Machine-learning estimates, not calculations

Calculations on C on O's site next to P on Al's site in alpha-Al2O3 (R-3c) with surrogate hybrid DFT (HSE06) (remark: shallow levels aren't counted) yield a transition level (5+/6+) above Ev of 0.86 eV.
With ML-predicted hybrid DFT (HSE06), we obtain for Cu at the Hf position adjacent to Cu at the Hf position (Cu_Hf–Cu_Hf) in baddeleyite-type HfO2 a pairing energy (Cu_Hf′′′ + Cu_Hf′′′ -> (Cu_Hf–Cu_Hf)′′′′′′, energy released on pairing) of -1.28 eV.